Rough figures, taken from calculations and perturbed at random

Compound, Symmetry, Case, Theory, Binding energy (positive if they attract) (C_O(+1) + Y_Hf(-1) → C_O–Y_Hf(0)) [eV]
monoclinic HfO2, P21/c, Y occupying one Hf site paired with C substituting for O at nearest-neighbour distance, approximate HSE06, 0.77